Sn5Te6 in C2/m, (010) surface / ML-r2SCAN / surface energy γ: 0.21 J/m^2
orthorhombic Ba2NbSi2(130) slab in Ibam, no. 72 / ML-r2SCAN+rVV10 / surface energy γ: 0.61 J/m^2
rhombohedral CeSiO(0001) slab in R-3m, no. 166 / ML-r2SCAN / surface energy γ: 0.90 J/m^2
cubic Nb6FeNi(100) slab in Pm-3, no. 200 / ML-r2SCAN / surface energy γ: 2.50 J/m^2
tetragonal CuB3Ge2S2(001) slab in P-4m2, no. 115 / ML-r2SCAN / surface energy γ: 0.88 J/m^2
triclinic ZrNbMoS5(100) slab in P-1, no. 2 / ML-r2SCAN+rVV10 / surface energy γ: 0.56 J/m^2
triclinic Fr3CdHg3As2C3(101) slab in P1, no. 1 / ML-r2SCAN / surface energy γ: 0.16 J/m^2
monoclinic PbAg2HgTe3Ba(001) slab in Cm, no. 8 / ML-r2SCAN+rVV10 / surface energy γ: 0.41 J/m^2